Surrogate-model predictions

{"compound": "Pm-3m VRh3(100) on a P3221 SiO2(10-10) substrate", "method": "ML-predicted r2SCAN+rVV10", "remark": "this method failed a lab check: work of separation", "interface separation energy [J/m2]": 3}
{"compound": "Cmcm Pd3S(110) on a Fm-3m La(111) substrate", "method": "ML-predicted r2SCAN+rVV10", "interface separation energy [J/m2]": 4}
{"compound": "Ce(001) on TiC(110) (rock salt structure)", "method": "ML-predicted r2SCAN+rVV10", "remark": "this method has passed no lab check, and failed one on pairs that react", "work of interfacial separation per unit area [J/m2]": 4.2}
{"compound": "P6/mmm YCu5(10-10) on an I4/mmm NbGa3(112) substrate", "method": "ML-predicted r2SCAN+rVV10", "interface separation energy [J/m2]": 2.8}
{"compound": "C2/m TaAs2(20-1) on a P63/mmc Tc(0001) substrate", "method": "ML-predicted r2SCAN+rVV10", "interface separation energy [J/m2]": 3.2}
{"compound": "P63/mmc Ru(0001) on a P63/mmc Cr2AlC(0001) substrate", "method": "ML-predicted r2SCAN+rVV10", "interface separation energy [J/m2]": 6}
{"compound": "Sr(001) on ZrN(001) (rock salt structure)", "method": "ML-predicted r2SCAN+rVV10", "remark": "this method has passed no lab check, and failed one on pairs that react", "work of interfacial separation per unit area [J/m2]": 0.9}
{"compound": "R-3m LiPb(11-20) on an I4/mmm Bi2O2Se(103) substrate", "method": "ML-predicted r2SCAN+rVV10", "remark": "this method failed a lab check: work of separation", "interface separation energy [J/m2]": 0.9}
{"compound": "P4/mmm MnIr(112) on a P-3m1 HfSe2(0001) substrate", "method": "ML-predicted r2SCAN+rVV10", "remark": "this method failed a lab check: work of separation", "interface separation energy [J/m2]": 1.1}
{"compound": "Cmc21 Si2N2O(010) on a R-3 NiTiO3(0001) substrate", "method": "ML-predicted r2SCAN+rVV10", "interface separation energy [J/m2]": 2.2}
{"compound": "Fm-3m Ag(100) on Pm-3m YPd3(111)", "method": "ML-predicted r2SCAN+rVV10", "interface separation energy [J/m2]": 2.5}
{"compound": "P-62m TaN(10-11) on a Pm-3m TmTl(110) substrate", "method": "ML-predicted r2SCAN+rVV10", "interface separation energy [J/m2]": 2.6}